{"compound": "Tc2IrC", "space_group": "P-6m2", "system": "(0001) surface", "method": "ML-DFT-r2SCAN", "surface energy [J/m²]": 2.80}